# Properties predicted by machine learning for real and hypothetical materials

ML-r2SCAN+rVV10 with HSE06 band edges predicts that orthorhombic Hf3AlN(001) deposited on orthorhombic barium metaplumbate (001) (remark: this method failed a lab check) has a φBn of -1.01 eV.
ML-r2SCAN+rVV10 with HSE06 band edges predicts that cubic LaMg(111) deposited on trigonal lanthanum oxyselenide (0001) (remark: this method failed a lab check) has a φBn of 0.52 eV.
ML-r2SCAN+rVV10 with HSE06 band edges predicts that tetragonal Zr2Ni(101) deposited on monoclinic hafnium oxide (11-1) (remark: this method failed a lab check) has a φBn of 1.22 eV.
ML-r2SCAN+rVV10 with HSE06 band edges predicts that hexagonal tungsten carbide (11-20) deposited on trigonal selenium(10-10) (remark: this method failed a lab check) has a φBn of 1.17 eV.
ML-r2SCAN+rVV10 with HSE06 band edges predicts that hexagonal molybdenum monocarbide (10-10) deposited on antiperovskite Sr3BiN(110) (remark: this method failed a lab check) has a φBn of 0.79 eV.
ML-r2SCAN+rVV10 with HSE06 band edges predicts that Pnma PtSi(011) on Pnnm FeAs2(010) (remark: this method failed a lab check) has a φBn of 0.42 eV.
ML-r2SCAN+rVV10 with HSE06 band edges gives Im-3m Fe(100) on I4/mmm Ca4P2O(001) (remark: this method failed a lab check) a φBn of 0.13 eV.
ML-r2SCAN+rVV10 with HSE06 band edges gives cubic yttrium phosphide (100) deposited on anti-Ruddlesden-Popper Ca4P2O(001) (remark: this method failed a lab check) a φBn of 1.17 eV.
ML-r2SCAN+rVV10 with HSE06 band edges predicts that tetragonal hafnium dihydride (101) deposited on PbFCl-type barium hydride chloride (001) (remark: this method failed a lab check) has a φBn of 1.15 eV.
ML-r2SCAN+rVV10 with HSE06 band edges predicts that bcc molybdenum(111) deposited on zircon-type tantalum borate (110) (remark: this method failed a lab check) has a φBn of 1.05 eV.
ML-r2SCAN+rVV10 with HSE06 band edges predicts that cubic tetrairon nitride (111) deposited on hexagonal beryllium oxide (0001)A (remark: this method failed a lab check) has a φBn of 4.87 eV.
ML-r2SCAN+rVV10 with HSE06 band edges predicts that α-Ti3AlC2(0001) deposited on cubic zinc selenide (110) (remark: this method failed a lab check) has a φBn of 0.17 eV.
ML-r2SCAN+rVV10 with HSE06 band edges predicts that P63/mmc C(0001) on Fd-3m MgRh2O4(100) (remark: this method failed a lab check) has a φBn of 1.64 eV.
ML-r2SCAN+rVV10 with HSE06 band edges predicts that orthorhombic yttrium monosilicide (111) deposited on γ-AgI(110) (remark: this method failed a lab check) has a φBn of 0.60 eV.
ML-r2SCAN+rVV10 with HSE06 band edges predicts that hexagonal LiPd(0001) deposited on α-BiNbO4(100) (remark: this method failed a lab check) has a φBn of 0.67 eV.
ML-r2SCAN+rVV10 with HSE06 band edges predicts that hexagonal cadmium(0001) deposited on rhombohedral alumina(0001) (remark: this method failed a lab check) has a φBn of 4.57 eV.
ML-r2SCAN+rVV10 with HSE06 band edges predicts that cubic TiW(111) [bcc (111)] deposited on monoclinic magnesium metavanadate (10-1) (remark: this method failed a lab check) has a φBn of 0.52 eV.
ML-r2SCAN+rVV10 with HSE06 band edges gives hexagonal zinc(0001) deposited on perovskite gadolinium orthogallate (001) (remark: this method failed a lab check; 4f levels left out) a φBn of 2.05 eV.
ML-r2SCAN+rVV10 with HSE06 band edges gives hexagonal tantalum diboride (10-11) deposited on α-Mg3Sb2(10-11) (remark: this method failed a lab check) a φBn of 0.18 eV.
ML-r2SCAN+rVV10 with HSE06 band edges predicts that tetragonal zirconium monosulfide (001) deposited on apatite Ca5P3O12F(11-20) (remark: this method failed a lab check) has a φBn of 2.64 eV.
ML-r2SCAN+rVV10 with HSE06 band edges gives hcp osmium(10-11) deposited on pyrochlore gadolinium stannate (110) (remark: this method failed a lab check; 4f levels left out) a φBn of 1.47 eV.
ML-r2SCAN+rVV10 with HSE06 band edges gives fcc silver(111) deposited on paraelectric barium aluminate (0001) (remark: this method failed a lab check) a φBn of 2.25 eV.
ML-r2SCAN+rVV10 with HSE06 band edges predicts that bcc niobium(110) deposited on orthorhombic germanium selenide (100) (remark: this method failed a lab check) has a φBn of 0.41 eV.
ML-r2SCAN+rVV10 with HSE06 band edges gives cubic TaIr3(100) deposited on rhombohedral alumina(0001) (remark: this method failed a lab check) a φBn of 3.90 eV.